Machine-learned estimates follow: all values approximate what the named method would give, and none is a calculation or measurement. Some random noise has been added.

Applied to Ge (Fd-3m) containing Cr at an interstitial site attached to the Mg3V cluster (remark: all defects neutral), surrogate HSE06 gives the interstitial trapping energy as 2.66 eV.
With surrogate HSE06, the binding energy (cost of moving the two defects far apart, all species neutral) for F at a site normally held by As and Ru at a site normally held by B side by side in BAs is about 1.9 eV.
Estimated segregation energy (dopant energy at the best interface site minus that inside the semiconductor) for the Al_Si substitutional defect at the boundary between Si(001) and a film of Ta2Si (remark: an idealized interface) (surrogate r2SCAN): about -1.1 eV.
The surrogate HSE06 prediction for the defect-pair binding energy of the P monovacancy and Ti occupying one Ga site on neighbouring sites in zinc-blende GaP (remark: all defects neutral) is 1.5 eV.
Density functional theory with surrogate HSE06 puts the neutral complex binding energy for substitutional C on the Ge site as a nearest neighbour of an extra Cr atom between lattice sites in SiGe, ordered as zinc blende (the real alloy is random) at 0.2 eV.
In the case of P on the Si sublattice at the interface of ReSi on SiGe(001) (remark: an idealized interface), the solute segregation energy (energy with the dopant at its preferred interface site less that with it in the semiconductor) from surrogate r2SCAN is about -1.14 eV.
The surrogate r2SCAN data give the interfacial segregation energy for the Ge-on-Si substitution at the interface that Si(111) forms with TiOs (remark: an idealized interface) as about -0.02 eV.
If you need the relaxed interfacial work of separation for a layer of In(101) on a substrate of rutile-type MgF2(110) with 1.1e15 B atoms per square centimetre sandwiched between them (remark: this method failed a lab check: a work of adhesion's change between two substrates), surrogate r2SCAN+rVV10 gives 0.47 J/m2.
The surrogate r2SCAN+rVV10 functional places the work of separation (relaxed, with the impurity staying on whichever surface gives the lower energy) for an overlayer of Al(111) on HfSi2(101) (C49 structure) with O at a dose of 1.1e15 cm^-2 at the buried interface (remark: this method has passed no lab check, and failed one on pairs that react) at about 0.8 J/m2.
The relaxed work of separation (impurity left on the energetically preferred surface) for Pd(111) on baddeleyite-type ZrO2(111) with 12.1 Mn atoms per square nanometre between them (remark: not checked against measurements), according to surrogate r2SCAN, is about 1.5 J/m².
The surrogate HSE06 prediction for the binding energy (separated minus paired, all defects neutral) of B at an interstitial site and an interstitial Na atom in adjacent positions in the bulk 2H-WSe2 lattice is 1.1 eV.
Based on surrogate r2SCAN+rVV10, the interfacial work of separation for a film of Y(0001) on rock salt-type MgO(001) with Cl at 1.31 monolayer coverage at the interface (remark: this method failed a lab check: a work of adhesion's change between two substrates) is estimated at about 0.7 J/m².
For Zn occupying one Ge site placed at the Pt3Si (cementite type)-on-Ge(001) interface (remark: an idealized interface), surrogate r2SCAN gives the dopant segregation energy (positive if the dopant prefers the semiconductor interior to every interface site) as -0.73 eV.
Surrogate r2SCAN segregation energy per dopant atom for the Ga/Si(111) heterointerface hosting a single Cu interstitial (remark: an idealized interface): -1.5 eV.
